Estimates, from a fitted model

For each compound: ML-estimated fundamental gap [eV]; ML-estimated enthalpy of formation [eV/atom]; ML-estimated maximum zone-centre phonon frequency [THz]; ML-estimated volume per atom [Å³]
MnFeP2Se6 1.56 -0.41 15.0 23
Cs10Zn4Sn0.05Ge3.95S17 3.34 -1.19 13.3 31
Al0.7In0.3As 2.02 -0.50 10.9 24
Cd2P3I0.8Cl0.2 1.85 -0.35 12.2 24
V1.8Cr0.2O5 1.80 -2.28 31.0 13.0
Ba3MgNb0.8O9Ta1.2 3.87 -3.31 24.2 13.6
Tl2BiZr2S7 [C2/c] 1.32 -1.05 11.3 25
P2SeCl2O11 4.43 -1.07 38.0 15.6
Al4C3S4O16 [Iba2] 6.21 -1.97 47.5 14.3
Lu0.7Nd0.3PO4 8.05 -3.38 32.7 12.1
Eu2MnGe2Te0.5Se5.5O 1.84 -1.29 14.8 26
Ce3Li24RbNO21 3.25 -2.30 22.3 10.4
La1.9Y0.1TeO2 2.74 -3.31 13.2 22
Cu2ZnSn0.3Ge0.7Se4 1.22 -0.46 7.97 22
Sr1.8Mn0.2InSbO6 3.25 -2.46 22.7 13.2
CsYMgO0.06Se2.94 2.87 -1.85 8.83 30